# A fitted model's guesses for materials that may not exist

ML-r2SCAN meta-GGA run on Al2 Cu2 Ga1 Sc1 (P-3m1) finished: interband ε2 (1.5 eV) = 26
ML-r2SCAN with spin–orbit coupling run on C12H12N2O5Mo (P-1) finished: r2SCAN gap with the coupling = 2.3 eV
ML-HSE06 with spin–orbit coupling run on junction between GaAs and Ga0.3125In0.6875As grown on AlAs0.5Sb0.5(001) finished: estimated second layer's gap = 0.45 eV
ML-r2SCAN+rVV10 shifted to the HSE06 gap run on Li1 Rb1 Te2 Zn1 (I-4m2) finished: refractive index at 589 nm (across c) = 2.6
ML-HSE06 with spin–orbit coupling run on junction between CdSe and HgSe grown on InP(001) finished: estimated second layer's gap = 0.30 eV
ML-r2SCAN+rVV10 run on Ge1 Sc2 Se4 U1 (P2/m) finished: formation energy with spin-orbit coupling = -1.5 eV/atom
ML-r2SCAN meta-GGA run on Cu3 Ga8 Sm3 (Immm) finished: highest plasma frequency = 3.3 eV
ML-r2SCAN+U shifted to the HSE06 gap run on Br6 K1 Na1 U1 (P-31c) finished: refractive index at 589 nm (across c) = 1.7
ML-r2SCAN meta-GGA run on H12 Mn4 Sr1 (Im-3) finished: colour CIELAB (L*) = 56
ML-r2SCAN+rVV10 run on P-3m1 CaCd2P2(10-11) on P21/c Ba2TiO4(001) finished: shortest distance across = 2.2 Å
ML-r2SCAN meta-GGA run on Pr3Cu4Ge4 (Immm) finished: interband ε2 (1.5 eV) = 18
ML-r2SCAN with HSE06 band edges run on Cd3 Mg1 P8 Sn4 (I-42d), H interstitial (H_i), optimal growth conditions for forming the defect (remark: further charges may be stable) finished: formation energy with Fermi level at valence band top (charge -1) = 3.1 eV